compound, space group, functional, refractive index (RI)
Pd2GeO4, #227, ML-HSE06 hybrid DFT, 2.36
NaNiPO4, #62, ML-r2SCAN meta-GGA, 1.74